Estimated by a model fitted to DFT

estimated hybrid DFT (HSE06) gives a Zr–Fe defect pair (Zr_Al–Fe_Al) in sapphire (Al2O3) an Eb for Fe_Al[-] + Zr_Al[-] → (Fe_Al-Zr_Al)[2-] (> 0 is attractive) of 0.97 eV. ML-hybrid DFT (HSE06) gives an Y–Re defect pair (Y_Hf–Re_Hf) in monoclinic HfO2 an Eb for Re_Hf[3+] + Y_Hf[-] → (Re_Hf-Y_Hf)[2+] (> 0 is attractive) of 0.76 eV. estimated hybrid DFT (HSE06) predicts that a Li–N defect pair (Li_i–N_B) in h-BN [P63/mmc] has an Eb for N_B[-] + Li_i[-] → (N_B-Li_i)[2-] (> 0 is attractive) of 3.04 eV. estimated hybrid DFT (HSE06) predicts that Si on Zr's site next to Sr on Zr's site in HfZrO4 [Pc] (an ordered alloy) has an Eb for neutral pair from neutral constituents (> 0 is attractive) of 1.55 eV. surrogate hybrid DFT (HSE06) predicts that Ca on Si's site next to F on C's site in 4H-SiC [P63mc] has an Eb for Ca_Si[-] + F_C[2+] → (Ca_Si-F_C)[+] (> 0 is attractive) of 4.59 eV. surrogate hybrid DFT (HSE06) gives a Be–I defect pair (Be_i–I_O) in OZn an Eb for neutral pair from neutral constituents (> 0 is attractive) of -0.48 eV. surrogate hybrid DFT (HSE06) predicts that a Be–B defect pair (Be_i–B_Mg) in MgO has an Eb for B_Mg[+] + Be_i[2+] → (B_Mg-Be_i)[3+] (> 0 is attractive) of 0.55 eV. ML-predicted hybrid DFT (HSE06) predicts that a Zr–As defect pair (Zr_In–As_O) in bixbyite In2O3 has an Eb for As_O[5+] + Zr_In[+] → (As_O-Zr_In)[6+] (> 0 is attractive) of -1.47 eV. ML-predicted hybrid DFT (HSE06) predicts that Sr on Cu's site next to interstitial H in Cu2O [Pn-3m] has an Eb for EF at the CBM (> 0 is attractive) of 0.72 eV. ML-hybrid DFT (HSE06) gives Ag on W's site next to C on S's site in 2H-WS2 [P63/mmc] an Eb for EF at the VBM (> 0 is attractive) of 0.92 eV. ML-predicted hybrid DFT (HSE06) gives a C–Se defect pair (C_i–Se_O) in A-type La2O3 an Eb for Se_O[0] + C_i[4+] → (Se_O-C_i)[4+] (> 0 is attractive) of 0.63 eV. ML-hybrid DFT (HSE06) predicts that a Hf–F defect pair (Hf_Ga–F_O) in monoclinic GaInO4Zn [P2/m] (ordered alloy) has an Eb for EF at the CBM (> 0 is attractive) of -0.3 eV. ML-predicted hybrid DFT (HSE06) gives an O–N defect pair (O_i–N_O) in low quartz (O2Si) an Eb for EF at the VBM (> 0 is attractive) of 1.85 eV. surrogate hybrid DFT (HSE06) gives a Sr–Mo defect pair (Sr_Hf–Mo_Hf) in hafnon (HfO4Si) an Eb for Mo_Hf[-] + Sr_Hf[2-] → (Mo_Hf-Sr_Hf)[3-] (> 0 is attractive) of -0.52 eV. ML-predicted hybrid DFT (HSE06) gives a Na–vacancy defect pair (Na_i–V_Si) in Si an Eb for EF at midgap (> 0 is attractive) of 0.87 eV. ML-hybrid DFT (HSE06) predicts that a N–C defect pair (N_i–C_Ge) in rutile GeO2 has an Eb for EF at the CBM (> 0 is attractive) of 1.57 eV. ML-hybrid DFT (HSE06) gives a Cr–Be defect pair (Cr_i–Be_i) in baddeleyite (O2Zr) an Eb for EF at midgap (> 0 is attractive) of -0.29 eV. ML-hybrid DFT (HSE06) gives Mo on Ga's site next to a vacancy of Ga in β-Ga2O3 [C2/m] an Eb for Mo_Ga[2+] + V_Ga[-] → (Mo_Ga-V_Ga)[+] (> 0 is attractive) of 2.12 eV. ML-estimated hybrid DFT (HSE06) predicts that Sn on Ge's site next to interstitial F in diamond-cubic Ge [Fd-3m] has an Eb for Sn_Ge[0] + F_i[-] → (Sn_Ge-F_i)[-] (> 0 is attractive) of -0.01 eV. ML-predicted hybrid DFT (HSE06) gives a La–Ge defect pair (La_Ga–Ge_Ga) in GaN an Eb for Ge_Ga[+] + La_Ga[0] → (Ge_Ga-La_Ga)[+] (> 0 is attractive) of 0.11 eV. estimated hybrid DFT (HSE06) predicts that a W–Al defect pair (W_C–Al_C) in diamond (C) has an Eb for Al_C[-] + W_C[+] → (Al_C-W_C)[0] (> 0 is attractive) of 1.27 eV.